# Machine-learning estimates for possibly hypothetical materials (not calculations)

With ML-r2SCAN, we obtain for ScAl3N4 [Amm2] a clamped-ion permittivity ε_∞ computed with the r2SCAN functional of 4.89.
Calculations on Rb3Bi2V3O12 [C2/c] with ML-r2SCAN yield a clamped-ion permittivity ε_∞ computed with the r2SCAN functional of 3.81.
With ML-HSE06, we obtain for YC3N5 [Pbca] a clamped-ion dielectric permittivity ε(∞) of 3.77.
With ML-HSE06+D3, we obtain for PbGeS3 [Cm] a clamped-ion dielectric permittivity ε(∞) of 6.63.